Machine-learning estimates, not calculations

{"compound": "cubic CdF₂(110)/TiO₂(100) [P4₂/mnm]", "method": "ML-predicted r2SCAN+rVV10", "work of separation [J/m²]": 0.81}
{"compound": "cubic NiAl(110)/B1 CdO(100)", "method": "ML-predicted r2SCAN+rVV10", "remark": "this method failed a lab check: work of separation", "work of separation [J/m²]": 1.4}
{"compound": "trigonal V₆C₅(0001)/hexagonal Na₃As(0001)", "method": "ML-predicted r2SCAN+rVV10", "remark": "this method failed a lab check: work of separation", "work of separation [J/m²]": 0.97}
{"compound": "cubic LaRu₂(100)/orthorhombic Sr₂Sn(001)", "method": "ML-predicted r2SCAN+rVV10", "remark": "this method failed a lab check: work of separation", "work of separation [J/m²]": 1.65}